Estimates for ideal, clean interfaces

Al(111) on V-terminated SrVO3(001) (cubic perovskite structure)
functional: ML-estimated r²SCAN+rVV10
remark: this method has passed no lab check, and failed one on pairs that react
separation work: 1.5 J/m^2

ZnSe(110) with a La2TiO5(001) overlayer
functional: ML-estimated r²SCAN+rVV10
ideal work of separation (W_sep): 1.21 J/m^2

SnS2(0001) with an Ir(111) overlayer
functional: ML-estimated r²SCAN+rVV10
remark: this method failed a lab check: work of separation
ideal work of separation (W_sep): 1.75 J/m^2

Ba2PbO4(112) with a Mo2C(101) overlayer
functional: ML-estimated r²SCAN+rVV10
remark: this method failed a lab check: work of separation
ideal work of separation (W_sep): 3.34 J/m^2

MgBr2(0001) with a ZrSi(001) overlayer
functional: ML-estimated r²SCAN+rVV10
remark: this method failed a lab check: work of separation
ideal work of separation (W_sep): 0.34 J/m^2

Cmcm TaB(001) on I41/amd TaBO4(110)
functional: ML-estimated r²SCAN+rVV10
remark: this method failed a lab check: work of separation
ideal work of separation (W_sep): 2.01 J/m^2

Hf(0001) on TaSi2(11−21) (C40 structure)
functional: ML-estimated r²SCAN+rVV10
remark: this method has passed no lab check, and failed one on pairs that react
separation work: 4.46 J/m^2

TiN(001) on RhSi(001) (FeSi structure)
functional: ML-estimated r²SCAN+rVV10
remark: this method has passed no lab check, and failed one on pairs that react
separation work: 1.78 J/m^2

R-3m Sr3P2O8(01-12) on P21/c Sr2B2O5(101)
functional: ML-estimated r²SCAN+rVV10
ideal work of separation (W_sep): 1.21 J/m^2

P-3m1 Sb2Te(0001) on Fd-3m HfMo2(100)
functional: ML-estimated r²SCAN+rVV10
ideal work of separation (W_sep): 2.93 J/m^2

Pb(111) on CoSi2(111) (fluorite structure)
functional: ML-estimated r²SCAN+rVV10
remark: this method has passed no lab check, and failed one on pairs that react
separation work: 1.71 J/m^2

Cu2CdSiS4(010) with a ZrS2(0001) overlayer
functional: ML-estimated r²SCAN+rVV10
ideal work of separation (W_sep): 0.33 J/m^2

BaBr2(001) with a TaO2(100) overlayer
functional: ML-estimated r²SCAN+rVV10
remark: this method failed a lab check: work of separation
ideal work of separation (W_sep): 0.59 J/m^2

MgWO4(010) with a cubic HfO2(110) overlayer
functional: ML-estimated r²SCAN+rVV10
ideal work of separation (W_sep): 1.17 J/m^2

PdAs2(100) with a Ra(100) overlayer
functional: ML-estimated r²SCAN+rVV10
ideal work of separation (W_sep): 1.81 J/m^2

Pd4S(001) with a Nb5Si3(100) overlayer
functional: ML-estimated r²SCAN+rVV10
ideal work of separation (W_sep): 4.91 J/m^2

Fm-3m TaC(100) on Fm-3m BaF2(110)
functional: ML-estimated r²SCAN+rVV10
remark: this method failed a lab check: work of separation
ideal work of separation (W_sep): 0.69 J/m^2

WSi2(110) with an In(110) overlayer
functional: ML-estimated r²SCAN+rVV10
ideal work of separation (W_sep): 1.76 J/m^2

I4/mcm W2B(001) on Amm2 BaTiO3(010)
functional: ML-estimated r²SCAN+rVV10
remark: this method failed a lab check: work of separation
ideal work of separation (W_sep): 2.04 J/m^2

NiB(111) with a Sn(110) overlayer
functional: ML-estimated r²SCAN+rVV10
ideal work of separation (W_sep): 1.78 J/m^2

Mo2N(100) with a Ru(10-10) overlayer
functional: ML-estimated r²SCAN+rVV10
ideal work of separation (W_sep): 4.5 J/m^2

Pm-3m TiRu(100) on Fm-3m InTe(111)
functional: ML-estimated r²SCAN+rVV10
ideal work of separation (W_sep): 2.56 J/m^2

t-HfO2(001) with a FeRh(111) overlayer
functional: ML-estimated r²SCAN+rVV10
remark: this method failed a lab check: work of separation
ideal work of separation (W_sep): 1.7 J/m^2

Ba3GeO(010) with a K(100) overlayer
functional: ML-estimated r²SCAN+rVV10
remark: this method failed a lab check: work of separation
ideal work of separation (W_sep): 0.47 J/m^2

Co2MnSi(111) with a CrB(010) overlayer
functional: ML-estimated r²SCAN+rVV10
ideal work of separation (W_sep): 5.22 J/m^2

WN(0001) with an YGe(001) overlayer
functional: ML-estimated r²SCAN+rVV10
ideal work of separation (W_sep): 3.44 J/m^2

ZnSnP2(110) with a NaYS2(10-14) overlayer
functional: ML-estimated r²SCAN+rVV10
ideal work of separation (W_sep): 0.64 J/m^2

wurtzite CuI(11-20) with a TaC(100) overlayer
functional: ML-estimated r²SCAN+rVV10
remark: this method failed a lab check: work of separation
ideal work of separation (W_sep): 0.93 J/m^2

BaO(100) with a Cs(110) overlayer
functional: ML-estimated r²SCAN+rVV10
remark: this method failed a lab check: work of separation
ideal work of separation (W_sep): 0.17 J/m^2

Pa-3 PdAs2(110) on I4/mmm In(101)
functional: ML-estimated r²SCAN+rVV10
ideal work of separation (W_sep): 1.28 J/m^2

PrBr3(10-11) with an InGaP2(112) [zincblende (110)] overlayer
functional: ML-estimated r²SCAN+rVV10
ideal work of separation (W_sep): 0.35 J/m^2

LaPb3(100) with a Cr3C2(100) overlayer
functional: ML-estimated r²SCAN+rVV10
ideal work of separation (W_sep): 2.39 J/m^2